# Values estimated by a neural network for known or invented materials

ML-HSE06 run on C16H16Se2 (P2_1/c) finished: electronic permittivity = 3.2
ML-r²SCAN+rVV10 run on Br2BiSb (I-42d), (001) facet finished: ionization potential = 5.4 eV
ML-r²SCAN+U run on Ca2CrTaO6 (P2_1/m), for T = 300 K finished: isotopically pure lattice thermal conductivity = 6 W/(m K)
ML-r2SCAN run on Rh8CO3S3 (R-3m) finished: predicted band gap = 0.0 eV
ML-HSE06 + SOC run on GaAs0.3125Sb0.6875/Ge on Si0.71875Ge0.28125(001) (remark: this method failed a lab check) finished: electron barrier from the first layer into the second = 0.0 eV
ML-r²SCAN+rVV10 run on Ti(0001) on ZrO2(−111) (baddeleyite structure) (remark: this method failed a lab check) finished: work of separation = 2.7 J/m²
ML-r2SCAN run on lanthanum stannate (La2Sn2O7) (P-1) finished: electronic permittivity by r2SCAN = 3.9
ML-r²SCAN+rVV10 run on rutile IrO2(100)/orthorhombic SrNbO3(100) interface (remark: this method failed a lab check) finished: work of separation = 4.1 J/m²